Estimates from a network trained on simulations for materials that may not exist:

Calculations on KAsClF3 (space group Pmmn) with ML-r2SCAN, quasi-harmonic to first order yield a mean linear thermal expansion at 300 K by r2SCAN of 34.6 10⁻⁶/K. With ML-r2SCAN, quasi-harmonic to first order, we obtain for InCu₈ (space group I4/mmm, #139) a mean linear thermal expansion at 300 K by r2SCAN of 17.2 10⁻⁶/K. With ML-r2SCAN+rVV10, we obtain for Ni2TeP2Se (space group P21212) a mean linear thermal expansion at 300 K of 10.2 ppm/K. Calculations on Cd₂SnO₄ (space group Pnma, #62) with ML-r2SCAN, quasi-harmonic to first order yield a mean linear thermal expansion at 300 K by r2SCAN of 8.4 10⁻⁶/K.